These notes report only estimates from a machine-learned model of what the named methods would give, not calculations or measurements. Some random noise has been added.

In the case of NiAl (110) on TiB (101) with Zr at 0.17 monolayer coverage where the two meet (remark: this method has passed no lab check, and failed one on pairs that react), the relaxed work of adhesion from ML-predicted r2SCAN+rVV10 is 2.8 J/m2.
At the ML-predicted r²SCAN level, the relaxed adhesion energy (work per area to split the interface, minimized over which surface keeps the impurity) for the CuAu (101)/tetragonal zirconia-structured ZrO2 (001) interface with 10.1 atoms of F per square nanometre (remark: not checked against measurements) is about 1.09 J/m2.
Estimated segregation energy for the Li_i defect at the plane of contact between amorphous Al0.6Nd0.4O1.5 and Si (001) (remark: an idealized interface; a learned potential made the glass) (ML-predicted r²SCAN): -1.82 eV.
If you need the interfacial dopant segregation energy for interstitial Cu at an interface site in the amorphous Al2O3/Si (001) stack (remark: an idealized interface; a learned potential made the glass), ML-predicted r²SCAN gives -0.7 eV.
